formula  symmetry  case  functional  remark  result
MgPdO3(021) surface  Cmcm  from the bulk band edges  ML-r²SCAN  -  electron affinity 5.21 eV
Rb3Co(CAs)6  P21/c  -  ML-HSE06  -  electronic polarisability 44.3 Å³ per formula unit
TaVPd  Imma  -  ML-r²SCAN  -  reflectance (650 nm) 60.2 %
MgNb3Zn2Cu2N8O4  P-1  -  ML-r2SCAN+U  -  zero point energy 73.5 meV/atom
La2Mn3AgSn4  P-4m2  -  ML-r²SCAN  -  formation energy with spin-orbit coupling -0.46 eV/atom
MgCoGe3  Cmmm  -  ML-r²SCAN  -  interband ε2 (1 eV) 21.3
La16In5Cu2S23  C2/m  -  ML-r²SCAN  -  interband ε2 (1.5 eV) 4.18
Pt5Ga3/Ge(110) stack  -  -  ML-r2SCAN with HSE06 band edges  this method failed a lab check  hole barrier 0.01 eV
CsSrSb  P4/nmm  -  ML-r2SCAN + spin-orbit coupling  -  conduction spin splitting coefficient α 0.0000 eV Å
BaAg2ZrSe3S  P1  -  ML-r2SCAN+rVV10 and r2SCAN  -  largest harvesting figure 1.24 GPa
Co5Al4B  P4/mmm  -  ML-r²SCAN  -  permittivity at 633 nm (ε1) 1.5
CuTi3S6  R3m  -  ML-r²SCAN  -  density 3.64 g/cm³